Within ML-r2SCAN+rVV10, C28H26Cl6O4Pt (space group P-1, triclinic) is found to have an electron band mass of 6.3 m₀.

Within ML-DFT (r2SCAN), MgMoO4 (space group P63) is found to have an electron band mass of 7.1 m₀.

CuPO4 (space group C2/c, monoclinic) was studied in ML-DFT (r2SCAN), where its electron band mass equals 4.0 m₀.

AlRhCl6 (space group P-1, triclinic) was studied in ML-r2SCAN+rVV10, where its electron band mass equals 3.5 m₀.

Zn2Cr3Sb2H5O17 (space group P-1, triclinic) was studied in ML-r2SCAN+rVV10, where its electron band mass equals 9.2 m₀.

MoCr2Si6 (space group C222, orthorhombic) was studied in ML-DFT (r2SCAN), where its electron band mass equals 0.87 m₀.

LiCr(SeO3)2 (space group P2_1, monoclinic) was studied in ML-r2SCAN+U, where its electron band mass equals 3.8 m₀.

Within ML-DFT (r2SCAN), CsRbTiF6 (space group P312, trigonal) is found to have an electron band mass of 43 m₀.

Within ML-DFT (r2SCAN), BaMnV2O8 (space group C2/c, monoclinic) is found to have an electron band mass of 5.9 m₀.

Within ML-r2SCAN+rVV10, Ba9Y2Si6O24 (space group R-3, rhombohedral) is found to have an electron band mass of 0.62 m₀.

Within ML-DFT (r2SCAN), Ge2ON2 (space group Imm2, orthorhombic) is found to have an electron band mass of 0.34 m₀.

Cs2WF6 (space group P-3m1) was studied in ML-r2SCAN+U, where its electron band mass equals 27.5 m₀.